Estimates, from a fitted model

ML-estimated static dielectric constant
NbTiNdO6 is 34.7
Ho2S4O11 is 7.9
Ba1.2Sr0.8EuNbCe0.018O6.036 is 36.1
WRuBaO6 is 18.0
Fe5Ba5BrO13 is 17.9
CuTi2O5 is 23.7
Er2OS2 is 16.1
Ca2Ho0.7Al0.3SbO6 is 16.2